Learned estimates of DFT results for materials that may not exist (not first-principles results).

ML-r2SCAN+rVV10 run on H24C23N4ClO5 in P-1 finished: conduction-band density-of-states effective mass = 7.9 m₀
ML-DFT-r2SCAN run on TlNaRhF6 in P312 finished: conduction-band density-of-states effective mass = 12.7 m₀
ML-DFT-r2SCAN run on Ca2HfO4 in C2/m finished: conduction-band density-of-states effective mass = 0.72 m₀
ML-r2SCAN+rVV10 run on K6CdCl8 in Fm-3m finished: conduction-band density-of-states effective mass = 0.55 m₀
ML-r2SCAN+rVV10 run on Sn2H6Se in P43212 finished: conduction-band density-of-states effective mass = 1.03 m₀
ML-r2SCAN+rVV10 run on NaLiAl2SnSe6 in C2 finished: conduction-band density-of-states effective mass = 0.68 m₀
ML-r2SCAN+rVV10 run on C17H13Rh3O in P-1 finished: conduction-band density-of-states effective mass = 5.5 m₀
ML-r2SCAN+rVV10 run on Li6Br10O3 in P-1 finished: conduction-band density-of-states effective mass = 1.96 m₀
ML-DFT-r2SCAN run on Zn2MgSnSe4 in Pmn21 finished: conduction-band density-of-states effective mass = 0.99 m₀
ML-DFT-r2SCAN run on BaCdZnF6 in P-31c finished: conduction-band density-of-states effective mass = 0.53 m₀
ML-DFT-r2SCAN run on holmium oxide bromide (HoOBr) in C2 finished: conduction-band density-of-states effective mass = 1.29 m₀
ML-r2SCAN+rVV10 run on CsNaZnSb2 in Cmcm finished: conduction-band density-of-states effective mass = 0.83 m₀